formula; theory; remark; electron barrier [eV]
Fm-3m Ag(100) on R-3m NaInSe2(01-12), fit 3; ML-r2SCAN+rVV10 with HSE06 band edges; this method failed a lab check; 0.1
copper(001)/orthorhombic perovskite-type strontium hafnate (001) interface; ML-r2SCAN+rVV10 with HSE06 band edges; -; 2.0